Surrogate-model predictions

## P21/c TaON(100) on Pm-3m Sr3BiN(100)
surrogate r²SCAN+rVV10 results
W_sep: 2 J/m^2

## trigonal Ag₂F (101̄0)/tetragonal BaTiO₃ (100) interface
surrogate r²SCAN+rVV10 results
remark: this method failed a lab check: work of separation
W_sep: 1.39 J/m^2

## cubic BeSe (110)/tetragonal CuBSe₂ (101) interface
surrogate r²SCAN+rVV10 results
W_sep: 0.45 J/m^2

## tetragonal BaNb₄O₆ (001)/L21 Co₂FeAl (100) interface
surrogate r²SCAN+rVV10 results
W_sep: 3.15 J/m^2

## CsCl-type TmTl (100)/tetragonal Cu₂ZnGeS₄ (001) interface
surrogate r²SCAN+rVV10 results
remark: this method failed a lab check: work of separation
W_sep: 3.35 J/m^2

## hexagonal AlB₂ (0001)/hexagonal Ru₂B₃ (101̄1) interface
surrogate r²SCAN+rVV10 results
W_sep: 4.04 J/m^2

## bcc W (110)/hexagonal Re (101̄1) interface
surrogate r²SCAN+rVV10 results
W_sep: 6.31 J/m^2

## hexagonal ScB₂ (0001)/orthorhombic YSi (111) interface
surrogate r²SCAN+rVV10 results
W_sep: 3.6 J/m^2

## P63/mmc Nd(0001) on I4/mcm Hf2Si(101)
surrogate r²SCAN+rVV10 results
W_sep: 2.64 J/m^2

## tetragonal Ti₂N (210)/α-Ti₃SiC₂ (0001) interface
surrogate r²SCAN+rVV10 results
W_sep: 4.49 J/m^2

## hexagonal NiSb (101̄0)/cubic MnO (100) interface
surrogate r²SCAN+rVV10 results
remark: this method failed a lab check: work of separation
W_sep: 0.72 J/m^2

## trigonal Ti₂O (0001)/layered LiNbO₂ (0001) interface
surrogate r²SCAN+rVV10 results
remark: this method failed a lab check: work of separation
W_sep: 1.44 J/m^2

## B2 TbMg (100)/cubic RhSi (100) interface
surrogate r²SCAN+rVV10 results
W_sep: 3.17 J/m^2

## C2/c Cu6Sn5(001) on Pnma Co2Si(100)
surrogate r²SCAN+rVV10 results
W_sep: 3.38 J/m^2

## β′-TaRu (101)/tetragonal Ni₃P (110) interface
surrogate r²SCAN+rVV10 results
W_sep: 3.86 J/m^2

## Pm-3m MgPd(110) on P63/mmc Ti2AlN(0001)
surrogate r²SCAN+rVV10 results
W_sep: 3.67 J/m^2

## hexagonal WC (101̄0)/bcc Cr (100) interface
surrogate r²SCAN+rVV10 results
W_sep: 4.72 J/m^2

## P63/mmc Tb(10-10) on P4/nmm ZrS(001)
surrogate r²SCAN+rVV10 results
W_sep: 1.97 J/m^2

## hexagonal TaS₂ (0001)/tetragonal Nb₃Si₂ (110) interface
surrogate r²SCAN+rVV10 results
W_sep: 2.03 J/m^2

## Pmmn CuTe(001) on Fm-3m YSb(100)
surrogate r²SCAN+rVV10 results
W_sep: 0.38 J/m^2

## P21/m ZrTe3(10-1) on I-42d CuGaSe2(110)
surrogate r²SCAN+rVV10 results
remark: this method failed a lab check: work of separation
W_sep: 0.52 J/m^2

## orthorhombic Ir₂Si (100)/tetragonal Mo₂B (001) interface
surrogate r²SCAN+rVV10 results
W_sep: 5.44 J/m^2

## P4/mmm CoPt(101) on I4/mcm Mo2B(101)
surrogate r²SCAN+rVV10 results
W_sep: 4.11 J/m^2

## hexagonal Zr (101̄0)/tetragonal LuVO₄ (110) interface
surrogate r²SCAN+rVV10 results
remark: this method failed a lab check: work of separation
W_sep: 3.46 J/m^2

## cubic Nb₃Ge (100)/monoclinic HfO₂ (101̄) interface
surrogate r²SCAN+rVV10 results
remark: this method failed a lab check: work of separation
W_sep: 2.55 J/m^2

## Ce (111) on top of Sn-terminated Zr₂SnC (0001) (211 MAX structure)
surrogate r²SCAN+rVV10 results
remark: this method has passed no lab check, and failed one on pairs that react
W_sep: 2.8 J/m^2

## Rh (111) on top of RuB₂ (110) (ruthenium diboride structure)
surrogate r²SCAN+rVV10 results
remark: this method has passed no lab check, and failed one on pairs that react
W_sep: 4.53 J/m^2

## hexagonal AlN (101̄0)/zircon-type CaCrO₄ (100) interface
surrogate r²SCAN+rVV10 results
W_sep: 0.95 J/m^2

## Pm-3m Ti3AlN(100) on I4/m Ta4N5(100)
surrogate r²SCAN+rVV10 results
W_sep: 3.14 J/m^2

## bcc Mo (110)/tetragonal CsN₃ (110) interface
surrogate r²SCAN+rVV10 results
remark: this method failed a lab check: work of separation
W_sep: 0.24 J/m^2

## B20 PdGa (111)/tetragonal Sr₄As₂O (001) interface
surrogate r²SCAN+rVV10 results
remark: this method failed a lab check: work of separation
W_sep: 1.67 J/m^2

## Pm-3m TiRe(110) on I41md NbAs(103)
surrogate r²SCAN+rVV10 results
W_sep: 3.96 J/m^2